These calculated values have been blurred a little, so none is exact

1. beta-gallium oxide, lithium–aluminum complex (Li$_{Ga}$–Al$_{Ga}$): approximate HSE06 transition level below conduction band (-1/-2) 2.77 eV
2. 4H-silicon carbide, oxygen at an interstitial site: approximate HSE06 transition level below conduction band (+1/0) 2.9 eV
3. rhombohedral lanthanum aluminate, vacancy–vacancy complex (Va$_{O}$–Va$_{La}$): approximate HSE06 transition level below conduction band (-2/-3) 0.5 eV
4. gallium nitride, vacancy–tin complex (Va$_{Ga}$–Sn$_{Ga}$): approximate HSE06 transition level below conduction band (0/-1) 1.26 eV
5. aluminum nitride, hydrogen–titanium complex (H$_{i}$–Ti$_{Al}$): approximate HSE06 transition level below conduction band (0/-1) 1.27 eV
6. silicon, manganese–gallium complex (Mn$_{i}$–Ga$_{Si}$): approximate HSE06 transition level below conduction band (+1/0) -0.04 eV
7. diamond-cubic Ge (Fd-3m), Bi on Ge's site next to a vacancy of Ge: approximate HSE06 transition level below conduction band (0/-1) 0.81 eV
8. zinc oxide, sulfur–sodium complex (S$_{O}$–Na$_{Zn}$): approximate HSE06 transition level below conduction band (+1/-1) 2.21 eV